Estimated by a model fitted to DFT

estimated r2SCAN+rVV10 run on interface between Ce(111) and Co-terminated CoSi(111) (remark: this method has passed no lab check, and failed one on pairs that react) finished: separation work = 3.33 J m⁻²
estimated r2SCAN+rVV10 run on I4/mcm CuAl2(211) on P-3m1 TiTe2(0001) finished: ideal work of separation (W_sep) = 0.81 J m⁻²
estimated r2SCAN+rVV10 run on HfS2(0001)/ilmenite-type CaSnO3(0001) junction finished: ideal work of separation (W_sep) = 0.4 J m⁻²
estimated r2SCAN+rVV10 run on PbS(111)/Li3P(0001) junction finished: ideal work of separation (W_sep) = 1.06 J m⁻²
estimated r2SCAN+rVV10 run on SrGa4(103)/WB(112) junction finished: ideal work of separation (W_sep) = 2.26 J m⁻²
estimated r2SCAN+rVV10 run on TaRu(101)/Na3OCl(100) junction (remark: this method failed a lab check: work of separation) finished: ideal work of separation (W_sep) = 2.42 J m⁻²
estimated r2SCAN+rVV10 run on BaAgP(10-10)/NaBr(110) junction finished: ideal work of separation (W_sep) = 0.38 J m⁻²
estimated r2SCAN+rVV10 run on cubic La(100)/KI(100) junction (remark: this method failed a lab check: work of separation) finished: ideal work of separation (W_sep) = 0.36 J m⁻²
estimated r2SCAN+rVV10 run on R-3m HgIn(10-14) on R-3m RbHoO2(10-14) (remark: this method failed a lab check: work of separation) finished: ideal work of separation (W_sep) = 0.67 J m⁻²
estimated r2SCAN+rVV10 run on WO3(001)/LiTa3O8(110) junction finished: ideal work of separation (W_sep) = 0.15 J m⁻²
estimated r2SCAN+rVV10 run on IrO2(101)/LiRhO2(0001) junction (remark: this method failed a lab check: work of separation) finished: ideal work of separation (W_sep) = 1.05 J m⁻²
estimated r2SCAN+rVV10 run on Sn(100)/TbNiSb(110) junction (remark: this method failed a lab check: work of separation) finished: ideal work of separation (W_sep) = 1.46 J m⁻²
estimated r2SCAN+rVV10 run on TiSe2(0001)/LaZn5(0001) junction finished: ideal work of separation (W_sep) = 1.21 J m⁻²
estimated r2SCAN+rVV10 run on NdB6(111)/ZrTe2(0001) junction finished: ideal work of separation (W_sep) = 0.46 J m⁻²
estimated r2SCAN+rVV10 run on GaSb(111)B/Rb2O(111) junction finished: ideal work of separation (W_sep) = 1.03 J m⁻²
estimated r2SCAN+rVV10 run on LaTe(100)/VTc(100) junction finished: ideal work of separation (W_sep) = 2.39 J m⁻²